Rough figures, taken from calculations and perturbed at random

Calculations on Au-site Nb with an adjacent Au vacancy in Au (fcc) with approximate r2SCAN yield a migration barrier (in all three dimensions) of 1.33 eV. Calculations on F migration by the vacancy mechanism in LaAlO3 (R-3c) (rhombohedral, on O's site, paired with a vacancy of O, charge +3) with approximate HSE06 (remark: The guest and the vacancy have formal charges of one sign, so they may repel, and be kept together only by the definition) yield a migration barrier (in all three dimensions) of 0.64 eV.